# Approximate values from a learned model for known or invented materials (not calculations)

KHgPO4 in P-421m | ML-r2SCAN+rVV10 | formation energy per atom: -1.9 eV/atom